Values estimated by a neural network for possibly hypothetical materials (not first-principles results)

formula & theory & remark & estimated optical band gap (Tauc) [eV] \\
\hline
amorphous Zr48Al45Ti7 oxide & ML-r2SCAN with HSE06's shift & a learned potential made the glass; this method failed a lab check & 4.58 \\